# A fitted model's guesses for possibly hypothetical materials (not simulated directly)

[ML-r2SCAN+rVV10] ZnAg2Te2 (zinc silver telluride) in No. 2: incompressibility = 41.6 GPa
[ML-DFT (r2SCAN)] La3Rh2Sn7 intermetallic in No. 65: incompressibility = 78 GPa
[ML-DFT (r2SCAN)] Sr3La3In2Rh6 intermetallic in No. 8: incompressibility = 66 GPa
[ML-DFT (r2SCAN)] Nb4Al6Co2Cu3Sn5 in No. 115: incompressibility = 130 GPa